Machine-learning estimates for possibly hypothetical materials

P₂H₂₃C₁₆N₅(102) [P1̄] / ML-r2SCAN+rVV10 / VBM depth below vacuum: 5.1 eV